Machine-learning estimates, not calculations

a film of RuAs2(101) on KLaS2(10-14) was studied in ML-predicted r2SCAN+rVV10, where its work of separation per unit area equals 0.82 J/m². Within ML-predicted r2SCAN+rVV10, a film of PtTe2(0001) on RuAl2(001) (remark: this method failed a lab check: work of separation) is found to have a work of separation per unit area of 1.2 J/m². Within ML-predicted r2SCAN+rVV10, a film of Nb3Pt(110) on Y3TaO7(010) (remark: this method failed a lab check: work of separation) is found to have a work of separation per unit area of 2.64 J/m². a film of Te(10-10) on Rb2HgO2(001) was studied in ML-predicted r2SCAN+rVV10, where its work of separation per unit area equals 0.23 J/m². Within ML-predicted r2SCAN+rVV10, R-3 Pd20Te7(01-12) on Pm-3m HfIr3(100) is found to have a work of separation per unit area of 3.96 J/m². a film of InVO4(010) on TaON(100) was studied in ML-predicted r2SCAN+rVV10, where its work of separation per unit area equals 1.14 J/m². Within ML-predicted r2SCAN+rVV10, Pna21 CdP2(100) on Pna21 MgGeN2(010) is found to have a work of separation per unit area of 1.4 J/m². Within ML-predicted r2SCAN+rVV10, Fm-3m Cu(111) on P63/mmc Be(10-11) is found to have a work of separation per unit area of 3.8 J/m².